# Approximate values from a learned model

Task: estimate the ML-r2SCAN+rVV10 result for a-Al56N30H14 (ρ = 2.273 g/cm³) (remark: a learned potential made the glass).
Answer: Young's modulus 162 GPa

Task: estimate the ML-HSE06 hybrid DFT result for MgMo3O8 (P21/m).
Answer: estimated band gap 1.30 eV

Task: estimate the ML-r2SCAN+rVV10 on a learned potential's paths result for diffusion of interstitial Na in KNaCaNbAs3 (Pnma) (ion charge: 2, path: the easiest).
Answer: migration barrier 0.29 eV

Q: What does ML-r2SCAN meta-GGA give for BaGe on ZnS(001)?
A: The interface energy is -1.32 J/m².

Task: estimate the ML-r2SCAN+rVV10 result for non-crystalline silicon aluminum barium oxynitride (Al/(Si+Al+Ba) = 0.39, Ba/(Si+Al+Ba) = 0.11, N/(N+O) = 0.07) (remark: a learned potential made the glass).
Answer: density 2.99 g/cm³

Q: What does ML-r2SCAN+rVV10 give for a-Se43Te25Ge24As8 (remark: a learned potential made the glass)?
A: The formation energy is -0.08 eV/atom.

Q: What does ML-r2SCAN with HSE06's shift give for a-La2O3-TeO2-TiO2 (molar ratio 48.1:41.5:10.4) (remark: a learned potential made the glass; this method failed a lab check)?
A: The estimated Tauc gap is 3.88 eV.

Task: estimate the ML-r2SCAN+rVV10 result for Fm-3m LiF(100)/P4bm Ba2TiSi2O8(100) (remark: this method failed a lab check).
Answer: work of separation 0.47 J/m²